Estimates for ideal, clean interfaces

Cu3Au-type NbIr<sub>3</sub> (100) on a cubic LaRu<sub>2</sub> (100) substrate was studied in ML-r²SCAN+rVV10, where its work of separation equals 4.65 J/m².
Within ML-r²SCAN+rVV10, orthorhombic BeSiN<sub>2</sub> (010) on a cubic AlP (110) substrate is found to have a work of separation of 1.46 J/m².